Estimated by a model fitted to DFT

## Pmmn CuTe(001) on P42/mnm MnF2(100)
ML-predicted r2SCAN+rVV10 results
remark: this method failed a lab check: work of separation
work of separation: 0.24 J/m²

## cubic TbZn(100)/tetragonal ZrO2(100) interface
ML-predicted r2SCAN+rVV10 results
remark: this method failed a lab check: work of separation
work of separation: 2.2 J/m²

## cubic V3Si(111)/rhombohedral MoS2(0001) interface
ML-predicted r2SCAN+rVV10 results
remark: this method failed a lab check: work of separation
work of separation: 1.81 J/m²

## rhombohedral Cs2O(0001)/monoclinic Ta2O5(111) interface
ML-predicted r2SCAN+rVV10 results
work of separation: 0.57 J/m²

## hexagonal LiO(0001)/hexagonal GaN(10-10) interface
ML-predicted r2SCAN+rVV10 results
work of separation: 1.36 J/m²

## cubic LiCl(100)/trigonal CaSb2O6(10-12) interface
ML-predicted r2SCAN+rVV10 results
work of separation: 0.64 J/m²

## cubic NbC(100)/cubic ScSe(100) interface
ML-predicted r2SCAN+rVV10 results
work of separation: 1.12 J/m²

## Pm-3m Cu3Au(100) on R-3m B6As(10-11)
ML-predicted r2SCAN+rVV10 results
remark: this method failed a lab check: work of separation
work of separation: 3.24 J/m²

## cubic HoTl(111)/hexagonal Hf2S(0001) interface
ML-predicted r2SCAN+rVV10 results
work of separation: 2.75 J/m²

## tetragonal Mo2B(001)/tetragonal In(001) interface
ML-predicted r2SCAN+rVV10 results
work of separation: 2.54 J/m²

## orthorhombic W2C(101)/rhombohedral RbErO2(0001) interface
ML-predicted r2SCAN+rVV10 results
remark: this method failed a lab check: work of separation
work of separation: 0.56 J/m²

## Pm-3m TmIn3(100) on P63/mmc Zr(10-10)
ML-predicted r2SCAN+rVV10 results
work of separation: 2.91 J/m²

## cubic UO3(100)/cubic MgS(100) interface
ML-predicted r2SCAN+rVV10 results
work of separation: 0.55 J/m²

## cubic Au(111)/orthorhombic TaNi3(010) interface
ML-predicted r2SCAN+rVV10 results
work of separation: 3.46 J/m²

## Na(110)/TaSi2(10−11) interface
ML-predicted r2SCAN+rVV10 results
remark: this method has passed no lab check, and failed one on pairs that react
work of separation: 1.27 J/m²

## cubic Ta(110)/orthorhombic SrZnO2(001) interface
ML-predicted r2SCAN+rVV10 results
remark: this method failed a lab check: work of separation
work of separation: 3.45 J/m²

## cubic PrCd(100)/orthorhombic ScSi(001) interface
ML-predicted r2SCAN+rVV10 results
work of separation: 1.87 J/m²

## cubic NdHg(111)/tetragonal CrO2(110) interface
ML-predicted r2SCAN+rVV10 results
work of separation: 3.25 J/m²

## trigonal Ta2C(01-11)/monoclinic NbSb2(10-1) interface
ML-predicted r2SCAN+rVV10 results
work of separation: 2.12 J/m²

## cubic HoHg(110)/cubic LaRh2(110) interface
ML-predicted r2SCAN+rVV10 results
work of separation: 3.09 J/m²

## Cmcm TiSi2(010) on Pm-3m NbIr3(100)
ML-predicted r2SCAN+rVV10 results
work of separation: 5.27 J/m²

## monoclinic As2Se3(010)/cubic Xe(110) interface
ML-predicted r2SCAN+rVV10 results
work of separation: 0.16 J/m²

## Fm-3m Al(111) on I41/amd Mo2N(101)
ML-predicted r2SCAN+rVV10 results
work of separation: 4.51 J/m²

## Fm-3m K2SiF6(111) on Ibam SiSe2(100)
ML-predicted r2SCAN+rVV10 results
work of separation: 0.11 J/m²